Surrogate-model predictions for known or invented materials (not simulated directly):

[ML-r2SCAN+rVV10] Sc4Sn3Ge21Se30 in C2: static dielectric constant = 46.8
[ML-r2SCAN] ScMoN3 in C2/c, no. 15, (001)-oriented surface: surface formation energy = 1.25 J m⁻²
[ML-r2SCAN with HSE06 band edges] TiPdGe on Si(110) (remark: this method failed a lab check): Schottky barrier height for electrons = 0.43 eV
[ML-r2SCAN] Sc3CdInBi3 in R-3m: bare plasma frequency ωpl = 2.90 eV
[ML-r2SCAN] La2ScH6 in I4/mmm, no. 139: shear modulus = 42.1 GPa
[ML-r2SCAN] AlNb3N4 in P3m1, no. 156: shear modulus = 171 GPa
[ML-r2SCAN+rVV10] bilayer NbTe2Br2 (remark: this method failed a lab check): W_sep = 0.239 J m⁻²
[ML-GW (G₀W₀@r2SCAN)] K3AgP2O6F2 in P-3m1, no. 164: estimated bandgap energy = 6.35 eV
[ML-r2SCAN] a-SiO2/a-HfO2 heterostructure with a ternary oxide interlayer of 50 cation% Ba and 50 cation% Tm (remark: a learned potential made the glass; this method failed a lab check; the HfO2 is largely crystalline): threshold voltage shift = -0.888 V
[ML-r2SCAN] Ag3ZnSn in P21/m, no. 11 (remark: without LO-TO splitting): ω_max(Γ) = 176 cm^-1
[ML-r2SCAN+rVV10] BaCuP in P213, no. 198: electron effective mass m* = 0.85 m_e
[ML-r2SCAN] a-Si-Sc-O-N (cation ratio Si:Sc = 95:5, N/(N+O) = 0.32) (remark: a learned potential made the glass): estimated band gap including tail states = 3.30 eV
[ML-r2SCAN with HSE06 band edges] PdGa5–AlGaAs2 (110) interface (remark: this method failed a lab check): Schottky barrier height for electrons = 1.06 eV
[ML-r2SCAN] a-Al2O3 with an Ir3Cr overlayer (remark: a learned potential made the glass; this method failed a lab check): effective work function of the metal on the dielectric = 4.83 eV
[ML-r2SCAN+rVV10] CsBaPSe4 in P21/m, no. 11: electron effective mass m* = 0.73 m_e
[ML-r2SCAN] Be31NiO32 in P-4m2, no. 115: directionally averaged lattice thermal conductivity κl at room temperature for a monoisotopic composition (Peierls–Boltzmann equation, r2SCAN) = 106 W/(m K)